These calculated values have been blurred a little, so none is exact

At the approximate HSE06 hybrid DFT level, a Ga_Si-As_Si pair in Si shows a binding energy E_b for (As_Si–Ga_Si) (q = 0) from As_Si (q = +1) + Ga_Si (q = -1) (positive means attraction) of 0.74 eV.
At the approximate HSE06 hybrid DFT level, Nb on Zr's site next to a vacancy of Zr in monoclinic ZrO2 (space group P21/c) (remark: v_Zr can rearrange into a lower defect) shows a binding energy E_b for (Nb_Zr–Vac_Zr) (q = -3) from Nb_Zr (q = +1) + Vac_Zr (q = -4) (positive means attraction) of 0.96 eV.
At the approximate HSE06 hybrid DFT level, In on Ge's site next to interstitial Li in diamond-cubic Ge (space group Fd-3m) shows a binding energy E_b for neutral defects (positive means attraction) of 1.49 eV.
At the approximate HSE06 hybrid DFT level, a Vac_O-N_O pair in orthorhombic HfO2 (space group Pca21, #29) (remark: a level of N_O–v_O may be missing) shows a binding energy E_b for neutral defects (positive means attraction) of 2.71 eV.
According to approximate HSE06 hybrid DFT, a Mg_C-As_C pair in cubic C (space group Fd-3m, #227) has a binding energy E_b for (As_C–Mg_C) (q = +1) from As_C (q = +1) + Mg_C (q = 0) (positive means attraction) of 3.09 eV.
According to approximate HSE06 hybrid DFT, a Vac_O-Y_Ge pair in alpha-quartz GeO2 (space group P3121, #152) (remark: Y_Ge can rearrange into a lower defect) has a binding energy E_b for neutral defects (positive means attraction) of 2.5 eV.
At the approximate HSE06 hybrid DFT level, a H_i-Zn_Al pair in corundum (Al2O3) shows a binding energy E_b for (Zn_Al–H_i) (q = -2) from Zn_Al (q = -1) + H_i (q = -1) (positive means attraction) of -0.55 eV.
According to approximate HSE06 hybrid DFT, a Sn_Ga-C_N pair in GaN has a binding energy E_b for (C_N–Sn_Ga) (q = 0) from C_N (q = -1) + Sn_Ga (q = +1) (positive means attraction) of 0.78 eV.
At the approximate HSE06 hybrid DFT level, a N_O-B_Si pair in α-quartz SiO2 (space group P3221, #154) shows a binding energy E_b for (B_Si–N_O) (q = 0) from B_Si (q = 0) + N_O (q = 0) (positive means attraction) of 1.46 eV.
At the approximate HSE06 hybrid DFT level, a Te_As-Sn_In pair in CuAu-type InGaAs2 (ordered alloy) shows a binding energy E_b for neutral defects (positive means attraction) of -0.36 eV.
According to approximate HSE06 hybrid DFT, a H_i-F_O pair in ZnO (remark: F_O–H_i(+2) is lower with its parts further apart) has a binding energy E_b for (F_O–H_i) (q = +2) from F_O (q = +1) + H_i (q = +1) (positive means attraction) of -0.36 eV.
According to approximate HSE06 hybrid DFT, a B_Si-Al_Si pair in hafnon (HfSiO4) (remark: the host may rearrange around Al_Si–B_Si(+1); Al_Si–B_Si can rearrange into a lower defect) has a binding energy E_b for (Al_Si–B_Si) (q = +1) from Al_Si (q = 0) + B_Si (q = +1) (positive means attraction) of 0.21 eV.